Estimates for ideal, clean interfaces

Pbam PbZrO3(100) on P4/nmm LaOCl(001) by ML-estimated r2SCAN+rVV10 → separation work 0.61 J/m2
Pa(101) on a Pr(0001) substrate by ML-estimated r2SCAN+rVV10 → separation work 2.43 J/m2
Fm-3m Pd(100) on P43212 Cu2S(101) by ML-estimated r2SCAN+rVV10 (remark: this method failed a lab check: work of separation) → separation work 2.35 J/m2
Ce(111) on Ti-ended Ti3SiC2(0001) (312 MAX structure) by ML-estimated r2SCAN+rVV10 (remark: this method has passed no lab check, and failed one on pairs that react) → ideal work of separation (W_sep) 2.9 J/m2